Estimates, from a fitted model

Each compound, then its ML-estimated index of refraction
Sr(BrO3)2 1.69
CuH2S2O6 1.64
Y2W4O11 2.39
BaSrSF 1.84
ZnS0.39O0.61 2.13
Fe0.35Mg0.65Sb2O4 2.12
Rb2TiBr6O18 1.88
RbGdTa4O12 2.12
Tl3SbSe3 3.60
Ba2CCl2O3 (P4/mbm) 1.69
ZrCr2FeO7 2.43
Sm2Pb2O7 2.28
Zr0.5Nd0.5O1.893 2.06